Estimated by a model fitted to DFT

[ML-predicted r2SCAN+rVV10] cubic TaIr3(110)/trigonal Sc2C(01-11) interface: work of separation W_sep = 4.12 J/m^2
[ML-predicted r2SCAN+rVV10] tetragonal TiGa3(001)/tetragonal CaMoO4(001) interface (remark: this method failed a lab check: work of separation): work of separation W_sep = 1.76 J/m^2
[ML-predicted r2SCAN+rVV10] Pm-3m SrHg(110) on Fm-3m Rh2P(110): work of separation W_sep = 2.58 J/m^2
[ML-predicted r2SCAN+rVV10] tetragonal Ta2Ni(110)/hexagonal Li3P(0001) interface (remark: this method failed a lab check: work of separation): work of separation W_sep = 2.11 J/m^2
[ML-predicted r2SCAN+rVV10] Zr(0001)/Sr-terminated orthorhombic perovskite-structured SrHfO3(101) (remark: this method failed a lab check: a work of adhesion's change between two substrates): work of separation W_sep = 1.58 J/m^2
[ML-predicted r2SCAN+rVV10] trigonal Ta2C(0001)/hexagonal CaAgP(10-10) interface (remark: this method failed a lab check: work of separation): work of separation W_sep = 3.37 J/m^2
[ML-predicted r2SCAN+rVV10] M'-type GdTaO4(001)/B1 CdO(100) interface: work of separation W_sep = 1.03 J/m^2
[ML-predicted r2SCAN+rVV10] cubic ScAl3(111)/orthorhombic CsS(010) interface (remark: this method failed a lab check: work of separation): work of separation W_sep = 1.02 J/m^2